Estimated by a model fitted to DFT

ML-predicted r2SCAN+rVV10 run on orthorhombic distrontium silicide (001) grown on monoclinic bismuth dioxide (100) finished: work of separation = 2.84 J/m²
ML-predicted r2SCAN+rVV10 run on α-Pt₂Si (100) grown on tetragonal lanthanum oxytelluride (103) (remark: this method failed a lab check: work of separation) finished: work of separation = 1.34 J/m²